About these data: all values are estimated by a machine-learned model of the named method and are neither calculated nor measured. Some random noise has been added.

Note that the estimated r2SCAN solute segregation energy (energy with the dopant at its preferred interface site less that with it in the semiconductor) for substitutional Se on the Ge site at the buried interface of YNi (relaxed from COD 2106095)-covered Ge(110) (remark: an idealized interface) is about -3.08 eV.
For a system consisting of the Bi-on-Si substitution at the interface that Si(111) forms with Hf5Si3 (remark: an idealized interface), the estimated r2SCAN dopant segregation energy is -0.78 eV.
For the B_i defect located at the Si(001)/V2B3 (relaxed from COD 1510956) boundary (remark: an idealized interface), the dopant segregation energy (positive if the dopant prefers the semiconductor interior to every interface site) expected from estimated r2SCAN is -3.9 eV.
Here the bulk-to-interface transfer energy (dopant energy at the best interface site minus that in the semiconductor) for BaSi6 on Si(001) with Ta at an interstitial site at the interface (remark: an idealized interface) is given by estimated r2SCAN as -1.0 eV.
Applied to substitutional S at the plane of contact between NiGe and Si(110) (remark: an idealized interface), estimated r2SCAN gives the segregation energy (negative when the best interface site is more stable than a site inside the semiconductor) as -2.08 eV.
Question: For the Ti2Pd (relaxed from COD 1522585)/Si(110) interface with the Sn_Si substitutional defect (remark: an idealized interface), what is the interfacial dopant segregation energy in estimated r2SCAN? Answer: -0.9 eV.
We consider an interstitial Al atom in the interfacial region of Pd3P/SiGe(001) (remark: an idealized interface), for which the estimated r2SCAN interfacial segregation energy (energy at the preferred interface site, taking the semiconductor interior as zero) is -3.2 eV.
The short answer is that the estimated r2SCAN interface segregation energy (referenced to the dopant inside the semiconductor, negative if the best interface site attracts it) for LaCu2 on Si(001) with a single N interstitial at the interface (remark: an idealized interface) is -1.96 eV.
[estimated r2SCAN] The segregation energy (negative when the best interface site is more stable than a site inside the semiconductor) for substitutional Te at an interface site in the CoSi2/Si(110) stack (remark: an idealized interface) is about -1.7 eV.
The value we adopt for the estimated r2SCAN best-site segregation energy of ZrGe on Si(111) with interstitial F at the interface (remark: an idealized interface) is about -1.9 eV.
Going by estimated r2SCAN, the dopant segregation energy (positive if the dopant prefers the semiconductor interior to every interface site) for a single Ru interstitial at an interface site in the Yb/Si(001) stack (remark: an idealized interface) should be -1.68 eV.
